AgPdPb in P-62m, no. 189; ML-r²SCAN (remark: probably metallic, and in good metals electrons carry most of the heat); amorphous limit of the lattice thermal conductivity 0.443 W/mK
Mn7Fe in Fm-3m; ML-r²SCAN (remark: probably metallic, and in good metals electrons carry most of the heat); amorphous limit of the lattice thermal conductivity 1.11 W/mK